Read every value below as a machine-learned estimate of what the stated method would give, not as a calculation or measurement. Some random noise has been added.

In this work, the work of separation after relaxation for a layer of tin(100) on a substrate of caesium chloride-structured ruthenium monosilicide (110) with 0.94 ML of Cr sandwiched between them (remark: not checked against measurements) at the ML-estimated r2SCAN level is 2.9 J/m².
For Nb on Ge's site next to interstitial F in diamond-cubic Ge (Fd-3m), ML-estimated HSE06 gives the binding energy (positive if they attract) (between neutral defects) as about 1.9 eV.
For a vacant Se site in monolayer tungsten diselenide after capturing a single Ru adatom, we find the ML-estimated HSE06 pairing energy (isolated neutral defects minus neutral pair, positive if bound) to be 2.99 eV.
The ML-estimated HSE06 prediction for the binding energy Eb (neutral defects, isolated defects minus complex) of interstitial Ta neighboring interstitial Mn in zinc-blende SiGe (F-43m, #216, alloy in an ordered configuration) is 1.7 eV.
Here the binding energy of the complex (neutral pair from neutral constituents, isolated defects minus complex) for a Zr–Ru defect pair (Zr_i–Ru_i) in hafnon (HfSiO4) is given by ML-estimated HSE06 as 1.94 eV.
The ML-estimated r2SCAN value of the solute segregation energy (energy with the dopant at its preferred interface site less that with it in the semiconductor) for the Mo₈P₅/silicon(111) heterointerface hosting S on the Si sublattice (remark: an idealized interface) is -3.4 eV.
If ML-estimated HSE06 is used for a defect pair of a substitutional fluorine atom and a zinc interstitial defect in Si, the resulting association energy (neutral defects, isolated defects minus complex) is 3.35 eV.
The ML-estimated HSE06 prediction for the E_bind (neutral pair from neutral constituents, energy cost of separating the pair) of the fluorine–hafnium complex (F(Te)–Hfᵢ) in zinc blende cadmium telluride (F4̄3m) is 1.9 eV.
Q: What is the ML-estimated r²SCAN+rVV10 relaxed separation energy per unit area for tungsten(110) bonded to rock salt-structured niobium carbide (110) with 11.8 F atoms per square nanometre in between (remark: this method has passed no lab check, and failed one on pairs that react)? A: 1.8 J/m².
Property: pair binding energy (neutral pair from neutral constituents, > 0 is attractive); system: a pair made of an interstitial sulfur atom and a cadmium-for-germanium substitution in zinc blende SiGe (F-43m, no. 216, atomically ordered alloy); ML-estimated HSE06 value: 1.8 eV.
If you need the impurity-modified work of separation for a film of titanium nitride (001) on Hf-terminated orthorhombic perovskite-structured strontium hafnate (101) with H at 0.19 monolayer coverage at the interface (remark: not checked against measurements), ML-estimated r2SCAN gives about 1.3 J/m².
Using ML-estimated HSE06, we find that the pair binding energy for neutral defects (positive means attraction) for interstitial Mn next to interstitial Mn in zinc-blende ZnSe (F-43m) is about 2.35 eV.
Result for magnesium(0001) deposited over Mn at 12.5 atoms per nm² on anti-rutile-structured dititanium nitride (111) (remark: this method has passed no lab check, and failed one on pairs that react), ML-estimated r²SCAN+rVV10 level, work of separation (relaxed separated slabs minus the joined interface, per unit area, with the impurity on its preferred side): 2.7 J/m².
Density functional theory with ML-estimated HSE06 puts the Eb (positive means attraction) for neutral pair from neutral constituents for a pair made of the Sc interstitial and Si-site Al in zinc-blende Si₀.₅Ge₀.₅ (F4̄3m, No. 216, ordered alloy phase) at 1.6 eV.
Next is the rhodium(111)/silicon nitride (0001) (α-silicon nitride type) interface with a sheet density of 7.7e14 Cl atoms per cm² (remark: this method failed its lab check), where ML-estimated r²SCAN+rVV10 puts the relaxed separation work (lower of the values for leaving the impurity on the film or on the substrate) at 0.43 J/m².
Our ML-estimated r²SCAN+rVV10 estimate of the work of separation (relaxed separated slabs minus the joined interface, per unit area, with the impurity on its preferred side) for thallium(0001) on gallium oxide (100) (β-gallia type) with 1.36 ML of S where the two meet (remark: this method failed a lab check: a work of adhesion's change between two substrates) is about 0.3 J/m².
The short answer is that the ML-estimated r2SCAN relaxed adhesion energy (work per area to split the interface, minimized over which surface keeps the impurity) for an overlayer of tin(100) on antifluorite-structured lithium oxide (111) with 6.8 atoms/nm² of O at the buried interface (remark: not checked against measurements) is 0.75 J/m².
Turning to a film of indium(101) on Al-terminated 211 MAX-structured Ta₂AlC(0001) with B at 1.30 monolayer coverage at the interface (remark: not checked against measurements), the ML-estimated r2SCAN impurity-modified work of separation amounts to 0.82 J/m².
